Surrogate-model predictions

AlN, nitrogen-vacancy-assisted migration of nitrogen-site carbon, doubly negative; ML-r²SCAN; migration barrier: 4.75 eV
θ-Al2O3 in C2/m, manganese diffusing interstitially, singly positive; ML-predicted HSE; migration barrier: 0.36 eV